## Ru(0001) on Pb2OClF(001)
ML-r2SCAN+rVV10 with HSE06 band edges results
remark: this method failed a lab check
electron barrier: 0.92 eV

## amorphous As15Ge11Se74
ML-r2SCAN+rVV10 results
remark: a learned potential made the glass
Young's modulus: 13.2 GPa

## a-Al0.49Nb0.38Hf0.13O1.945
ML-r2SCAN meta-GGA results
remark: a learned potential made the glass
static dielectric constant: 14.8

## Tl solute in Pt at 550 K
ML-r2SCAN meta-GGA results
free energy of segregation to grain boundaries: -0.46 eV

## a-Ga0.13Ge0.38Si0.12S0.37
ML-r2SCAN+D3 results
remark: a learned potential made the glass
predicted gap without tail states: 1.53 eV

## RbRaNpS4 in I4mm, tetragonal
ML-r2SCAN+rVV10 results
formation energy: -1.79 eV per atom

## Hg2CdZnSeS3 in P1, triclinic
ML-r2SCAN+rVV10 results
mean electron effective mass: 0.099 electron masses

## Os(0001) on a Ta2O5(100) substrate
ML-r2SCAN+rVV10 results
remark: this method failed a lab check
work of separation: 1.36 J/m²

## SrGe2O3S2 in P21/c, monoclinic
ML-HSE06 hybrid DFT results
predicted band gap: 3.97 eV

## Sc3Te in Cmcm, orthorhombic, (112)-oriented surface
ML-r2SCAN+rVV10 results
work function: 3.40 eV

## antimony in R-3m, rhombohedral, isolated Nb solute atom
ML-r2SCAN+rVV10 results
heat of solution from its element: 1.64 eV

## Ta5CN4 in Pm, monoclinic
ML-r2SCAN meta-GGA results
shear modulus: 233 GPa

## ruthenium disulfide in P21/m, monoclinic, vacancy on the Ru sublattice
ML-r2SCAN+rVV10 with HSE06 band edges results
remark: further charges may be stable
transition level above valence band (0/-1): 0.58 eV

## K6U2Mo4O21 in P-1, triclinic
ML-r2SCAN meta-GGA results
mean electron effective mass: 48 electron masses

## film of ScB12 on Si(110), with Te segregated at the interface
ML-r2SCAN with HSE06 band edges results
remark: this method failed a lab check
electron barrier: 0.21 eV

## HfWGa2 in Fm-3m, cubic, (110)-oriented surface
ML-r2SCAN meta-GGA results
surface energy: 1.22 J/m²

## In2LaAlAs4 in R3m, rhombohedral
ML-r2SCAN+rVV10 results
predicted band gap: 0.19 eV

## CaPd6Bi4 in C2/c, monoclinic, (010)-oriented surface
ML-r2SCAN meta-GGA results
surface energy: 0.67 J/m²

## film of V2B3 on GaSb(001)
ML-r2SCAN meta-GGA results
interface energy: 1.83 J/m²

## a-ZrBOxNy (Zr:B = 72:28, O:N = 70:30)
ML-r2SCAN meta-GGA results
remark: a learned potential made the glass
static dielectric constant: 21.6

## La2Hf2O5S2 in I4/mmm
ML-r2SCAN meta-GGA results
electronic permittivity: 4.83

## a-Al0.9B0.1O1.5
ML-r2SCAN+rVV10 results
remark: a learned potential made the glass
Young's modulus: 155 GPa

## Y5Rh3 in P63/mcm, (0001) surface
ML-RPBE results
adsorption energy of H by RPBE: -0.81 eV

## crystalline Ru3Pt/a-ZrO2 interface, interfacial oxygen 7 nm⁻²
ML-r2SCAN meta-GGA results
remark: a learned potential made the glass; this method failed a lab check
effective work function: 5.78 eV